Surrogate-model predictions

crystal & space group & system & theory & result \\
\hline
beta-Ga2O3 & C2/m & C-Ba pair (C(O)–Ba(Ga)) & estimated HSE & complex binding energy for (Ba(Ga)–C(O))^{+1} from Ba(Ga)^{-1} + C(O)^{+2} (positive if bound) 1.72 eV \\
cubic In2O3 & - & Te-Ga pair (Te(O)–Ga(In)) & estimated HSE & complex binding energy for Fermi level at the conduction band minimum (positive if bound) 0.71 eV \\
theta-Al2O3 & - & vacancy-Sr pair (V(O)–Sr(Al)) & surrogate HSE & complex binding energy for (Sr(Al)–V(O))^{+1} from Sr(Al)^{-1} + V(O)^{+2} (positive if bound) 2.89 eV \\
alpha-quartz SiO2 & P3221 & Sc-F pair (Sc(Si)–F(O)) & surrogate HSE & complex binding energy for (F(O)–Sc(Si))^{0} from F(O)^{+1} + Sc(Si)^{-1} (positive if bound) 2.47 eV \\